According to ML-r²SCAN+rVV10, FrCsTmScS4 [R-3m] has a m_h* (ab plane) of 0.65 mₑ.